Machine-learning estimates, not calculations

Compound, Symmetry, Case, Functional, Remark, Result
silicon, -, complex of Ru replacing a Si atom and a Mn interstitial, ML-estimated HSE06, -, neutral-state association energy 1.34 eV
LiTaO3, -, "interstitially diffusing Cd [+2], rhombohedral", estimated r2SCAN, -, migration energy 1.73 eV
monoclinic HfO2, P21/c, Y_Hf-Be_i pair, ML-estimated HSE06, shallow levels aren't counted, thermodynamic +1/-1 level above the valence band 4.58 eV
bulk 2H-WSe2, -, Ga at a W site next to P in place of one Se atom, ML-estimated HSE06, -, binding energy for E_F pinned at the valence band's top 0.73 eV
germanium, -, "nearest-neighbor pair of an extra, interstitial Li atom and P replacing a Ge atom", estimated HSE06, -, binding energy (positive if they attract) (Fermi level at mid-gap) -0.38 eV
wurtzite GaN, -, As_N substitutional defect immediately neighbouring a single Na interstitial, estimated HSE06, -, energy gain upon As_N(+1) + Na_i(+1) → As_N–Na_i(+2) -0.13 eV
zinc-blende BAs, -, strontium substituting for boron beside aluminum in place of one boron atom, ML-predicted HSE06, -, binding energy of the +1 complex 0.21 eV
4H-SiC, P63mc, 1NN complex of a single B atom replacing C with interstitial Cl, ML-estimated HSE06, shallow levels aren't counted, transition level below conduction band (+1/0) 2.48 eV
TiSi2, Fddd, "zinc migration by the vacancy mechanism, C54, on Si's site, paired with a vacancy of Si", ML-predicted r2SCAN, -, kinetic barrier to long-range diffusion 1.27 eV
InGaZnO4, P2/m, "complex of substitutional P on the In site and the F interstitial at nearest-neighbour separation, an ordered alloy", estimated HSE06, -, binding energy (attraction positive) for P_In(+2) + F_i(0) → P_In–F_i(+2) 0.46 eV
Ga2O3, C2/m, "Ag atom at an interstitial site in the +2 charge state, β-phase", ML-r2SCAN, -, activation energy for migration 0.3 eV
rock-salt MgO, -, Nb on Mg's site next to Zr on Mg's site, ML-estimated HSE06, shallow levels aren't counted, transition level above valence band (+4/+3) 2.76 eV
SnO2, P42/mnm, "interstitial Ge atom [+2], rutile", ML-estimated HSE06, -, activation energy for migration 1.11 eV
AlAs, -, "Pd on interstitial sites with charge 0, zinc-blende", ML-estimated r2SCAN, -, long-range migration barrier 0.48 eV
c-In2O3, -, one Co atom in an interstitial position immediately neighbouring the H_i defect, surrogate HSE06, -, reaction energy gain for Co_i(+2) + H_i(+1) → Co_i–H_i(+3) -0.61 eV
orthorhombic Si2N2O, -, P occupying one O site as a nearest neighbour of Na at a site normally held by Si, estimated HSE06, -, pair binding energy (Na_Si(+1) + P_O(+1) → Na_Si–P_O(+2)) 5.41 eV
hexagonal La2O3, -, complex of the N-on-O substitution and one Si atom in place of a host La atom at nearest-neighbour separation, ML-predicted HSE06, -, equilibrium binding energy at the conduction band's bottom 0.38 eV
α-quartz SiO2, P3221, Fe atom occupying a Si site next to substitutional Sn on the Si sublattice, ML-estimated HSE06, -, complex binding energy for total charge 0 0.18 eV
alpha-Al2O3, -, W_Al-Mn_i pair, estimated HSE06, -, binding energy (positive if they attract) (W_Al(0) + Mn_i(+1) → W_Al–Mn_i(+1)) 1.3 eV
bromellite (BeO), -, complex of a Be_O substitution and C at an O site, ML-predicted HSE06, -, "complex binding energy, Be_O(0) + C_O(0) → Be_O–C_O(0) 4.91 eV"
C, Fd-3m, "Ti_C + V_C complex, q = -1, diamond-cubic", ML-estimated r2SCAN, -, rate-limiting migration barrier 7.23 eV
bixbyite Y2O3, -, complex of a lithium interstitial and an oxygen atom at an interstitial site, ML-predicted HSE06, shallow levels aren't counted, ε(+2/+1) referenced to the valence band edge 0.46 eV
TiO2, I41/amd, "As substituting Ti and migrating via a Ti vacancy carrying total charge -3, anatase", ML-estimated HSE06, -, kinetic barrier to long-range diffusion 2.52 eV
zinc-blende GaAs, -, single Ga interstitial adjacent to Te occupying one As site, ML-predicted HSE06, shallow levels aren't counted, +2/0 thermodynamic level (from VBM) 1.25 eV
zinc-blende SiGe, -, "As_Si-In_Si complex, an ordered alloy", surrogate HSE06, -, pair binding energy for a Fermi level at the valence band's top 0.29 eV
baddeleyite (ZrO2), -, Ti on Zr's site next to interstitial Mn, estimated HSE06, -, fixed-charge binding energy (q = 0) 0.63 eV
cubic BN, -, substitutional Ti on the B site and one C atom in an interstitial position on neighbouring sites, surrogate HSE06, shallow levels aren't counted, +2/+1 transition level relative to the CBM (downward) 4.79 eV
wurtzite AlN, P63mc, As on N's site next to interstitial H, ML-HSE06, shallow levels aren't counted, transition level above valence band (+1/-1) 3.37 eV
2H-MoS2, P63/mmc, Mo monovacancy and the Cl interstitial side by side, ML-HSE06, -, "complex binding energy, v_Mo(-2) + Cl_i(+1) → v_Mo–Cl_i(-1) 2.49 eV"
CaF2, Fm-3m, "diffusing Se interstitials in the +2 charge state, fluorite-type", ML-estimated HSE06, -, migration enthalpy 1.44 eV
ZnO, -, "+2 state of diffusing Ru interstitials, wurtzite", ML-predicted r2SCAN, -, rate-limiting migration barrier 1.43 eV
CdTe, -, "mobile interstitial Pd in charge state +1, zinc-blende", ML-estimated HSE06, -, migration barrier 0.31 eV